Surrogate-model predictions

estimated HSE06 run on monoclinic HfO2, F in place of one O atom paired with a P_O substitution (remark: shallow levels aren't counted) finished: transition level below conduction band (0/-2) = 0.1 eV
surrogate HSE06 run on wurtzite AlN [P63mc], Hf in place of one Al atom paired with substitutional Se on the N sublattice (remark: shallow levels aren't counted) finished: distance of the +1/0 level below the conduction band = 1.1 eV